# Surrogate-model predictions (not simulated directly)

CuGaTe2 [I-42d], Pd on Cu's site by ML-r2SCAN, against HSE06's band edges → defect's deepest level, from the nearer band edge 0.372 eV
Hf2ON2 [P1], hydrogen at an interstitial site (H_i) by ML-r2SCAN, against HSE06's band edges → defect's deepest level, from the nearer band edge 0.74 eV
strontium platinum titanium oxide (Sr2PtTiO6) [Fm-3m], oxygen vacancy (V_O) by ML-r2SCAN+rVV10, against HSE06's band edges → defect's deepest level, from the nearer band edge 1.03 eV
B7AlAs8 [F-43m], nickel at an interstitial site (Ni_i) by ML-r2SCAN+rVV10, against HSE06's band edges → defect's deepest level, from the nearer band edge 0.59 eV
magnesium hafnium nitride (MgHfN2) [I4_1/amd], hafnium-site gallium (Ga_Hf) by ML-r2SCAN, against HSE06's band edges → defect's deepest level, from the nearer band edge 0.268 eV
ordered Ga0.75Al0.25P [I-42m], gallium-site palladium (Pd_Ga) by ML-r2SCAN, against HSE06's band edges → defect's deepest level, from the nearer band edge 1.01 eV
copper titanium oxide (Cu2TiO4) [Fd-3m], interstitial copper (Cu_i) by ML-r2SCAN, against HSE06's band edges → defect's deepest level, from the nearer band edge 0.89 eV
ZnGeP2 [I-42d], Sb on Ge's site by ML-r2SCAN, against HSE06's band edges → defect's deepest level, from the nearer band edge 0.453 eV